Crystal  Symmetry  Theory  Refraction index
Rb2CdGeSe2S2  Fmm2  ML-r2SCANh, of the electrons alone, at long wavelengths  2.06
MnSb$_3$O$_8$  No. 8  ML-PBEsol+U  2.35
Sr$_2$GeO$_4$  No. 62  ML-HSE06 hybrid DFT  1.70
Co$_2$CaGeO$_6$  No. 146  ML-r2SCAN, of the electrons alone, at long wavelengths  2.40